The (101) surface of Sn (I41/amd) was studied in ML-DFT-r2SCAN, where its E$_{surf}$ equals 0.5 J/m². Within ML-r2SCAN+U, La3Fe2CuF15 (P21/c) is found to have a bulk modulus K of 74 GPa. A dilute Ag impurity in Ir (Fm$\bar{3}$m) was studied in ML-DFT-r2SCAN, where its heat of solution ΔH$_{sol}$ from the pure element equals 1.6 eV. Ag$_2$SbPS$_4$ (Cm) was studied in ML-r2SCANh, where its predicted bandgap equals 1.9 eV.